Estimates for ideal, clean interfaces

With ML-predicted r²SCAN+rVV10, we obtain for a tetragonal PaAs2(001)/FeB-type TiB(001) junction a work per unit area to separate the interface into two free surfaces of 2.34 J m⁻². Calculations on a 413 MAX phase AlTi4N3(0001)/kesterite-type Cu2ZnSnS4(100) junction with ML-predicted r²SCAN+rVV10 (remark: this method failed a lab check: work of separation) yield a work per unit area to separate the interface into two free surfaces of 3.17 J m⁻². Calculations on the Zn(0001)/SiO2(111) (α-cristobalite structure) interface with ML-predicted r²SCAN+rVV10 (remark: this method failed a lab check: a work of adhesion's change between two substrates) yield a reversible work per unit area to separate the interface into two free surfaces of 0.35 J m⁻². Calculations on a hexagonal MgB2(0001)/cubic Ge(100) junction with ML-predicted r²SCAN+rVV10 (remark: this method failed a lab check: work of separation) yield a work per unit area to separate the interface into two free surfaces of 2.43 J m⁻². With ML-predicted r²SCAN+rVV10, we obtain for an α-Al(111)/tetragonal WB(001) junction a work per unit area to separate the interface into two free surfaces of 3.15 J m⁻². With ML-predicted r²SCAN+rVV10, we obtain for a 413 MAX phase AlTi4N3(0001)/orthorhombic RbO(011) junction (remark: this method failed a lab check: work of separation) a work per unit area to separate the interface into two free surfaces of 0.62 J m⁻². Calculations on an orthorhombic BaZnF4(010)/tetragonal ZnSnAs2(110) junction with ML-predicted r²SCAN+rVV10 yield a work per unit area to separate the interface into two free surfaces of 0.57 J m⁻². Calculations on the Zr(0001)/NiSi(011) (MnP type) interface with ML-predicted r²SCAN+rVV10 (remark: this method has passed no lab check, and failed one on pairs that react) yield a reversible work per unit area to separate the interface into two free surfaces of 4.19 J m⁻². Calculations on a CrB-type TaB(010)/monoclinic HgCdO2(100) junction with ML-predicted r²SCAN+rVV10 (remark: this method failed a lab check: work of separation) yield a work per unit area to separate the interface into two free surfaces of 3.76 J m⁻². Calculations on an orthorhombic Ag2BaSnS4(100)/orthorhombic Sr2PdO3(001) junction with ML-predicted r²SCAN+rVV10 yield a work per unit area to separate the interface into two free surfaces of 0.42 J m⁻². With ML-predicted r²SCAN+rVV10, we obtain for a CrSi2-type TaGe2(0001)/hexagonal Nb4AlC3(0001) junction a work per unit area to separate the interface into two free surfaces of 4.34 J m⁻². Calculations on a cubic perovskite RbGeI3(110)/orthorhombic BiInO3(010) junction with ML-predicted r²SCAN+rVV10 yield a work per unit area to separate the interface into two free surfaces of 0.44 J m⁻². With ML-predicted r²SCAN+rVV10, we obtain for a tetragonal AgLaOS(102)/cubic InP(110) junction a work per unit area to separate the interface into two free surfaces of 0.79 J m⁻². With ML-predicted r²SCAN+rVV10, we obtain for a rhombohedral Ba2NF(10-14)/cubic NaCl(110) junction a work per unit area to separate the interface into two free surfaces of 0.51 J m⁻². With ML-predicted r²SCAN+rVV10, we obtain for a tetragonal Ni3P(100)/hexagonal Tm(0001) junction a work per unit area to separate the interface into two free surfaces of 4.03 J m⁻². Calculations on a tetragonal MnIr(101)/hexagonal ZrB2(11-20) junction with ML-predicted r²SCAN+rVV10 yield a work per unit area to separate the interface into two free surfaces of 4.02 J m⁻². Calculations on an anti-K2NiF4-type Ca4Bi2O(001)/cubic BP(110) junction with ML-predicted r²SCAN+rVV10 yield a work per unit area to separate the interface into two free surfaces of 0.86 J m⁻². Calculations on a hexagonal Sr(10-10)/orthorhombic Y3TaO7(110) junction with ML-predicted r²SCAN+rVV10 (remark: this method failed a lab check: work of separation) yield a work per unit area to separate the interface into two free surfaces of 1.01 J m⁻². Calculations on a hexagonal Nb3Se4(10-10)/orthorhombic Pt2Ge3(201) junction with ML-predicted r²SCAN+rVV10 yield a work per unit area to separate the interface into two free surfaces of 1.61 J m⁻². With ML-predicted r²SCAN+rVV10, we obtain for a tetragonal Ni3P(110)/cubic BaO(100) junction (remark: this method failed a lab check: work of separation) a work per unit area to separate the interface into two free surfaces of 1.05 J m⁻². With ML-predicted r²SCAN+rVV10, we obtain for an orthorhombic LaGaO3(001)/rhombohedral BaTiO3(11-20) junction a work per unit area to separate the interface into two free surfaces of 2.83 J m⁻². With ML-predicted r²SCAN+rVV10, we obtain for the La(001)/HfSi2(111) (C49 type) interface (remark: this method has passed no lab check, and failed one on pairs that react) a reversible work per unit area to separate the interface into two free surfaces of 2.91 J m⁻². Calculations on a B1 CdO(100)/cubic SrSe(100) junction with ML-predicted r²SCAN+rVV10 yield a work per unit area to separate the interface into two free surfaces of 0.69 J m⁻². With ML-predicted r²SCAN+rVV10, we obtain for a tetragonal WB(001)/hexagonal MgB2(10-11) junction a work per unit area to separate the interface into two free surfaces of 3.57 J m⁻².